Machine-learning estimates for real and hypothetical materials (not calculations).

Q: What does ML-DFT (r2SCAN) give for ZrIr2 on N-terminated diamond(110)?
A: The interfacial energy is 5.06 J/m².

Task: estimate the ML-DFT (r2SCAN) result for crystalline Ni3Ti on amorphous Al2O3 with 7 O/nm² between them (remark: a learned potential made the glass; this method failed a lab check).
Answer: EWF 4.84 eV

Task: estimate the ML-hybrid DFT (HSE06) result for hexagonal Li3Hg5Bi (P-62m).
Answer: estimated Eg 0.00 eV

Q: What does ML-r2SCAN+rVV10 give for a (10-11) slab of trigonal CaNa2Te2 (P-3m1)?
A: The ionization potential (IP) is 4.47 eV.

Q: What does ML-DFT (r2SCAN) give for a-Si0.93Sc0.07O1.429N0.357 (remark: a learned potential made the glass)?
A: The form. energy is -2.51 eV atom⁻¹.

Q: What does ML-HSE06 with spin–orbit coupling give for the AlPSb (Sb content 6.25%)/InGaP (In content 37.5%) interface grown on ZnSe(001) (remark: this method failed a lab check)?
A: The conduction-band offset (In0.375Ga0.625P minus AlP0.9375Sb0.0625) is 0.49 eV.

Q: What does ML-DFT (r2SCAN) give for the (Si_Cr + Cr_Si) defect complex in monoclinic Cr5Si (C2/m) (charge: 0)?
A: The swap energy ΔE_swap for two nearby atoms is 0.73 eV.

Task: estimate the ML-r2SCAN+rVV10 result for the (110) surface of CdFe2S4 (I-4) (from the bulk band edges).
Answer: ionization potential (IP) 6.65 eV

Q: What does ML-DFT (r2SCAN) give for amorphous SiO2/HfO2 with an oxide layer of 75% Tb and 25% Ca (remark: a learned potential made the glass; this method failed a lab check; the HfO2 is largely crystalline)?
A: The threshold voltage shift is -0.559 V.

Q: What does ML-r2SCAN with hybrid band edges give for a-Ta0.8Sm0.2O2.3 on 4H-SiC (remark: a learned potential made the glass; this method failed a lab check; 4f levels left out)?
A: The conduction band offset (Ta0.8Sm0.2O2.3 relative to 4H-SiC) is 0.34 eV.

Q: What does ML-r2SCAN+rVV10 give for monoclinic Pb5Ag2O2 (C2/m)?
A: The formation energy from the elements is -0.46 eV atom⁻¹.

Q: What does ML-r2SCAN+U+rVV10 give for monoclinic Ni3Re2O10 (C2/c)?
A: The elastic shear modulus is 34.2 GPa.

Task: estimate the ML-r2SCAN on a learned potential's paths result for vacancy-mediated Cu self-diffusion in anti-ReO3 Cu3N (ion charge: 1, path: the easiest).
Answer: diffusion energy barrier 0.67 eV

Task: estimate the ML-r2SCAN+rVV10 with HSE06 band edges result for Pt3Sn(111) on Y2Si2O7(111) (thortveitite structure).
Answer: Ec − EF at the interface 3.15 eV

Q: What does ML-DFT (r2SCAN) give for SrGe31 (P-43m)?
A: The elastic shear modulus is 45.6 GPa.

Q: What does ML-DFT (r2SCAN) give for Fe65Hf20Ni15 amorphous alloy (remark: a learned potential made the glass)?
A: The ρ is 9.93 g/cc.